Surrogate-model predictions

- diamond, interstitial F beside As at a C site: estimated HSE06 binding energy (positive if they attract) (between neutral defects) 5.98 eV
- zinc-blende SiGe, Na on Si's site next to P on Ge's site, an ordered alloy: estimated HSE06 (remark: shallow levels aren't counted) 0/-1 level, VBM-referenced 0.46 eV
- polar orthorhombic HfO2 (space group Pca21), Mo occupying one Hf site immediately neighbouring an interstitial Li atom: surrogate HSE06 (remark: shallow levels aren't counted) ε(-3/-5) measured down from the conduction band edge 0.33 eV
- alpha-Al2O3 (space group R-3c), complex of beryllium replacing an aluminum atom and calcium replacing an aluminum atom: ML-predicted HSE06 (remark: shallow levels aren't counted) energy of the -1/-2 transition above the valence band top 2.12 eV
- bulk 2H-MoS2, nitrogen in place of one sulfur atom beside substitutional gallium on the molybdenum sublattice: estimated HSE06 energy lowering upon pairing, Ga_Mo(-1) + N_S(-1) → Ga_Mo–N_S(-2) -0.17 eV
- wurtzite ZnO, gallium replacing an oxygen atom paired with interstitial lithium: estimated HSE06 binding energy of the neutral pair 2.37 eV
- beta-Ga2O3, nearest-neighbour configuration of an extra Ga atom between lattice sites and Mg at a site normally held by Ga: ML-HSE06 neutral complex dissociation energy 4.17 eV
- tetragonal SrTiO3 (space group I4/mcm), substitutional Sn on the Sr sublattice beside substitutional Mg on the Sr sublattice: estimated HSE06 binding energy evaluated at mid-gap 0.09 eV
- orthorhombic Si2N2O, As at a N site paired with P replacing a N atom: ML-predicted HSE06 binding energy (Fermi level at the conduction band's bottom) 0.32 eV
- Al (space group Fm-3m), Sr migration by the vacancy mechanism, fcc, on Al's site, paired with a vacancy of Al: ML-predicted r2SCAN migration barrier 1.73 eV
- ZnTe (space group F-43m), Ta(i) in charge state 0, zinc-blende: ML-predicted r2SCAN rate-limiting migration barrier 1.39 eV
- diamond cubic Si (space group Fd-3m), N at an interstitial site with one Cr atom in an interstitial position as its nearest neighbour: ML-predicted HSE06 (remark: shallow levels aren't counted) +1/0 charge-state transition energy above the VBM 0.42 eV
- Ge-I, pair made of a substitutional Cl dopant and a substitutional vanadium dopant: ML-HSE06 hybrid DFT association energy for neutral defects (positive means attraction) 2.05 eV
- ZrSiO4 (space group I41/amd), interstitial copper diffusion, zircon-type, charge 0: estimated r2SCAN migration barrier 0.13 eV
- zinc-blende GaSb, nearest-neighbour pair of the Mn interstitial and the Ga vacancy: ML-estimated HSE06 binding energy (positive if they attract) (v_Ga(-1) + Mn_i(+1) → v_Ga–Mn_i(0)) 1.56 eV
- Sc2O3, interstitial W atoms, q = +4, bixbyite: ML-r2SCAN kinetic barrier to long-range diffusion 2.29 eV